Machine-learning estimates, not calculations

monoclinic HfO2 [#14], complex formed by a Li atom occupying a Hf lattice site and a N atom occupying an O lattice site (Li(Hf)–N(O)) | ML-estimated hybrid DFT (HSE06) (remark: shallow levels aren't counted) | (2+/+) CTL above the VBM: 1.69 eV
α-GaN, complex formed by a Li atom occupying a Ga lattice site and a Ti atom occupying a Ga lattice site (Li(Ga)–Ti(Ga)) | ML-estimated hybrid DFT (HSE06) (remark: shallow levels aren't counted) | (0/-) CTL above the VBM: 0.71 eV
HfZrO4 [Pc], Ag on Hf's site next to F on O's site, an ordered alloy | estimated hybrid DFT (HSE06) (remark: shallow levels aren't counted) | (+/0) CTL above the VBM: 0.64 eV
alpha-quartz SiO2, complex formed by a C interstitial defect and an O self-interstitial (C(i)–O(i)) | ML-hybrid DFT (HSE06) (remark: shallow levels aren't counted) | (2-/4-) CTL above the VBM: 7.2 eV